# Machine-learning estimates for possibly hypothetical materials (not simulated directly)

RuAl (110) coating on Mo2B (101) by ML-r²SCAN+rVV10 (remark: this method failed a lab check) -> interfacial cleavage energy 4.61 J/m^2
BiBa6P3 in P2_1/m, monoclinic by ML-r²SCAN+rVV10 -> shear modulus G 12.2 GPa
chalcopyrite BeGeAs2, oxygen substitutional on arsenic (O_As) by ML-r²SCAN with HSE06 band edges (remark: further charges may be stable) -> ε(0/−) − E_v 0.53 eV
CdBa3Te4 in P-43m, Rb on Ba's site by ML-r²SCAN with HSE06 band edges (remark: further charges may be stable) -> ε(+/0) − E_v 0.30 eV
amorphous Sn61La17In17Ga5 oxide by ML-r²SCAN+rVV10 (remark: a learned potential made the glass) -> density (d) 6.51 g cm⁻³
Al0.85Si0.15O0.63N0.63 glass by ML-r²SCAN with HSE06's shift (remark: a learned potential made the glass; this method failed a lab check) -> estimated Tauc gap 4.47 eV
Pt3Sn(111) on MgSiN2(100) (β-NaFeO2 structure) by ML-r²SCAN+rVV10 with HSE06 band edges -> electron Schottky barrier 3.68 eV
Cu9CaGe4 in I4/mcm, tetragonal by ML-DFT (r2SCAN) -> shear modulus G 58 GPa